Estimates from a network trained on simulations for materials that may not exist:

Q: What does ML-HSE06 hybrid DFT give for BaSrHfMoO6 in F-43m?
A: The estimated band gap Eg is 0.9 eV.

Task: estimate the ML-HSE06 hybrid DFT result for Fr3NpF6 in C2/m.
Answer: estimated band gap Eg 2.0 eV

Q: What does ML-DD-r2SCANH with spin-orbit coupling give for C4H14CaN2O7 in P1?
A: The estimated band gap Eg is 9.1 eV.

Q: What does ML-HSE06 hybrid DFT give for Li10N3Cl in P-6m2?
A: The estimated band gap Eg is 2.4 eV.

Task: estimate the ML-HSE06 hybrid DFT result for Tc2SbAl6 in P-1.
Answer: estimated band gap Eg 0.4 eV

Task: estimate the ML-HSE06 hybrid DFT result for Mg2SnTe3O10 in Pmmn.
Answer: estimated band gap Eg 3.8 eV

Task: estimate the ML-HSE06 hybrid DFT result for PrZnAsO in P4/nmm (remark: 4f levels left out).
Answer: estimated band gap Eg 1.5 eV

Task: estimate the ML-HSE06 hybrid DFT result for NaCuMnSe2 in P3m1.
Answer: estimated band gap Eg 1.9 eV

Q: What does ML-GW (G₀W₀@HSE06) give for Bi4S5 in Cmc21?
A: The estimated band gap Eg is 0.6 eV.

Task: estimate the ML-HSE06 hybrid DFT result for Cs3Rh2I6F3 in P-3m1.
Answer: estimated band gap Eg 2.0 eV

Q: What does ML-HSE06 hybrid DFT give for Hg2Mg2O2(SO4)2·H2O in Pbcm?
A: The estimated band gap Eg is 4.4 eV.

Q: What does ML-HSE06 hybrid DFT give for Mg2Ni2TePd7 in Pmmm?
A: The estimated band gap Eg is 0.0 eV.

Q: What does ML-HSE06 hybrid DFT give for AgAlTe2 in P-4m2?
A: The estimated band gap Eg is 1.5 eV.

Task: estimate the ML-HSE06 hybrid DFT result for AlIr2O6 in Cmmm.
Answer: estimated band gap Eg 0.0 eV

Task: estimate the ML-GW (G₀W₀@r2SCAN) result for MgGaS2N6F9 in P2_1/c.
Answer: estimated band gap Eg 8.3 eV

Task: estimate the ML-HSE06 hybrid DFT result for Sr2CoTaO6 in P3m1.
Answer: estimated band gap Eg 3.7 eV